Rough figures, taken from calculations and perturbed at random

compound  space group  case  functional  remark  result
monoclinic hafnium dioxide  -  Ta-Sc pair ($\mathrm{Ta_{Hf}}$–$\mathrm{Sc_{Hf}}$)  approximate HSE06  -  ε(-1/-2) − E$_v$ 5.24 eV
hexagonal lanthanum(III) oxide  -  Ge-Ge pair ($\mathrm{Ge_{La}}$–$\mathrm{Ge_{La}}$)  approximate HSE06  -  E$_c$ − ε(+2/0) 2.99 eV
calcium fluoride  #225  H-O pair ($\mathrm{H_{i}}$–$\mathrm{O_{F}}$)  approximate HSE06  -  ε(+2/+1) − E$_v$ 1.13 eV
m-zirconium oxide  -  vacancy-Y pair ($\mathrm{V_{O}}$–$\mathrm{Y_{Zr}}$)  approximate HSE06  -  E$_{bind}$ (($\mathrm{Y_{Zr}}$-$\mathrm{V_{O}}$)[+1] from $\mathrm{Y_{Zr}}$[-1] + $\mathrm{V_{O}}$[+2], positive means attraction) 0.37 eV
GeO2  P3121  Cl migration by the vacancy mechanism, α-quartz, on O's site, paired with a vacancy of O, charge +1  approximate HSE06  -  migration energy (E$_m$) parallel to [0 0 1] 4.58 eV
4H-SiC  P63mc  Si on C's site next to a vacancy of C  approximate HSE06  Si_C–v_C can rearrange into a lower defect  ε(+1/0) − E$_v$ 1.02 eV
wurtzite AlN  P63mc  C on N's site next to O on N's site  approximate HSE06  -  E$_{bind}$ (($\mathrm{C_{N}}$-$\mathrm{O_{N}}$)[-2] from $\mathrm{C_{N}}$[-1] + $\mathrm{O_{N}}$[-1], positive means attraction) 0.12 eV
alpha-quartz silicon dioxide  #154  B-B pair ($\mathrm{B_{Si}}$–$\mathrm{B_{Si}}$)  approximate HSE06  the host may rearrange around B_Si–B_Si(0)  E$_{bind}$ (Fermi energy at the valence band edge, positive means attraction) 1.23 eV
diamond cubic silicon  -  Sn-Al pair ($\mathrm{Sn_{Si}}$–$\mathrm{Al_{Si}}$)  approximate HSE06  Al_Si–Sn_Si(0) may not be converged  E$_{bind}$ (($\mathrm{Al_{Si}}$-$\mathrm{Sn_{Si}}$)[0] from $\mathrm{Al_{Si}}$[-1] + $\mathrm{Sn_{Si}}$[0] + h⁺, positive means attraction) -0.13 eV
HZO  #7  H-Ta pair ($\mathrm{H_{i}}$–$\mathrm{Ta_{Hf}}$), an ordered alloy  approximate HSE06  -  E$_{bind}$ (($\mathrm{Ta_{Hf}}$-$\mathrm{H_{i}}$)[-1] from $\mathrm{Ta_{Hf}}$[0] + $\mathrm{H_{i}}$[-1], positive means attraction) 0.21 eV
β-silicon nitride  #176  Ge-B pair ($\mathrm{Ge_{Si}}$–$\mathrm{B_{Si}}$)  approximate HSE06  -  E$_c$ − ε(0/-1) 4.81 eV
rhombohedral lanthanum aluminum oxide  #167  vacancy-N pair ($\mathrm{V_{O}}$–$\mathrm{N_{O}}$)  approximate HSE06  -  E$_{bind}$ (($\mathrm{N_{O}}$-$\mathrm{V_{O}}$)[+2] from $\mathrm{N_{O}}$[0] + $\mathrm{V_{O}}$[+2], positive means attraction) 0.2 eV